Estimates, from a fitted model

For each compound: ML-estimated resistivity [μΩ cm]; ML-estimated bulk modulus B [GPa]; ML-estimated Young modulus [GPa]; ML-estimated formation energy [eV/atom]
BaSn2Rh 63, 56, 72, -0.70
ErBe13 17, 120, 270, -0.18
CrPdGe 290, 120, 108, -0.32
Al4VF 75, 110, 158, -0.9
Sr3Nd2Ni6Sb8 75, 68, 85, -0.76
SiSbNi 35, 110, 151, -0.25
NdTi3 110, 74, 82, 0.00
ZrGeSn 38, 100, 164, -0.64
HoAs2Cl 130, 58, 72, -1.3
BaHg4Ge12 90, 54, 60, -0.05
YAs2 150, 76, 113, -1.0
Bi0.2Pb0.8 65, 40, 28.1, -0.05
Nd3B2Rh13 44, 180, 186, -0.49
Fe2GeC 100, 170, 196, -0.02
YbCdSi 110, 72, 94, -0.51
TaPdPt5 32, 270, 261, -0.48